Estimates from a network trained on simulations for real and hypothetical materials

NaCaHgBr$_5$ (C2/c, #15) by ML-r2SCAN+rVV10 → E$_{coh}$ with spin-orbit coupling 2.78 eV atom⁻¹